Task: estimate the ML-r2SCAN result for triclinic Zn₂Zr₂As₃NO₁₆ (P1̄) (at T = 300 K).
Answer: median lifetime of the phonons responsible for heat conduction 2.8 ps

Task: estimate the ML-r2SCAN result for orthorhombic Ni₅Cu₂Ca₃F₂₀ (Cccm) (at T = 300 K).
Answer: median lifetime of the phonons responsible for heat conduction 6 ps

Q: What does ML-r2SCAN give for tetragonal ZrY₄Si₂O₉F₆ (P4nc) (at T = 300 K)?
A: The median lifetime of the phonons responsible for heat conduction is 6 ps.

Q: What does ML-r2SCAN give for Ca7TiTeW2O18 (Ia-3) (at 300 K)?
A: The median lifetime of the phonons responsible for heat conduction is 9 ps.

Task: estimate the ML-r²SCAN+U result for tetragonal MnLi₆O₄ (P4₂/nmc) (at T = 300 K).
Answer: median lifetime of the phonons responsible for heat conduction 5 ps

Q: What does ML-r2SCAN give for monoclinic Al₂Zn₂BaN₄ (Cm) (at T = 300 K)?
A: The median lifetime of the phonons responsible for heat conduction is 22 ps.

Q: What does ML-r²SCAN+rVV10 give for monoclinic Bi₄O₃Se₃ (Cm) (at T = 300 K)?
A: The median lifetime of the phonons responsible for heat conduction is 7 ps.

Q: What does ML-r²SCAN+rVV10 give for trigonal ordered Ba₀.₅Sr₀.₅AgAs (P3̄m1) (at T = 300 K)?
A: The median lifetime of the phonons responsible for heat conduction is 11 ps.

Q: What does ML-r²SCAN+U give for monoclinic Os₂Sn₃Zn₃Cl₆F₂₀ (Pm) (at T = 300 K)?
A: The median lifetime of the phonons responsible for heat conduction is 7 ps.

Task: estimate the ML-r²SCAN+U result for monoclinic MnCuAg₂O₄ (P2/m) (at T = 300 K).
Answer: median lifetime of the phonons responsible for heat conduction 7 ps

Task: estimate the ML-r²SCAN+rVV10 result for tetragonal In₂Dy₃Nd₃S₁₂ (I4̄) (at T = 300 K).
Answer: median lifetime of the phonons responsible for heat conduction 7 ps

Q: What does ML-r²SCAN+U give for orthorhombic CoMn₃Sr₄O₁₂ (Pmn2₁) (at T = 300 K)?
A: The median lifetime of the phonons responsible for heat conduction is 2.9 ps.

Q: What does ML-r²SCAN+rVV10 give for rhombohedral Li₂Se₂ (R3̄m) (at T = 300 K)?
A: The median lifetime of the phonons responsible for heat conduction is 4.1 ps.

Task: estimate the ML-r²SCAN+U result for monoclinic V₄SrO₉ (P2/c) (at T = 300 K).
Answer: median lifetime of the phonons responsible for heat conduction 8 ps

Q: What does ML-r²SCAN+rVV10 give for KBiTe2 (R-3m) (at 300 K)?
A: The median lifetime of the phonons responsible for heat conduction is 9 ps.

Q: What does ML-r2SCAN give for monoclinic ordered AgAlSe₀.₅S₁.₅ (C2) (at T = 300 K)?
A: The median lifetime of the phonons responsible for heat conduction is 5 ps.

Q: What does ML-r²SCAN+rVV10 give for tetragonal AlAgGeTe₄ (I4̄) (at T = 300 K)?
A: The median lifetime of the phonons responsible for heat conduction is 36 ps.

Task: estimate the ML-r2SCAN result for triclinic BiSc₆FrCl₉O₅ (P1) (at T = 300 K).
Answer: median lifetime of the phonons responsible for heat conduction 5 ps

Task: estimate the ML-r²SCAN+rVV10 result for monoclinic Sc₂Y₄Ge₃Te₁₂ (C2/m) (at T = 300 K).
Answer: median lifetime of the phonons responsible for heat conduction 12 ps

Task: estimate the ML-r2SCAN result for trigonal ordered Ge₀.₁₂₅Si₀.₈₇₅Te₂ (P3₁21) (at T = 300 K).
Answer: median lifetime of the phonons responsible for heat conduction 24 ps

Task: estimate the ML-r²SCAN+rVV10 result for hexagonal GaAlRa₃Se₇ (P6₃) (at T = 300 K).
Answer: median lifetime of the phonons responsible for heat conduction 13 ps

Q: What does ML-r2SCAN give for monoclinic ordered Ga₀.₂₅Al₀.₇₅N (Cm) (at T = 300 K)?
A: The median lifetime of the phonons responsible for heat conduction is 74 ps.

Task: estimate the ML-r2SCAN result for Li9PS3 (Pbca) (at 300 K).
Answer: median lifetime of the phonons responsible for heat conduction 3.4 ps

Task: estimate the ML-r2SCAN result for monoclinic V₂MnSe₂O₂ (C2/m) (at T = 300 K).
Answer: median lifetime of the phonons responsible for heat conduction 6 ps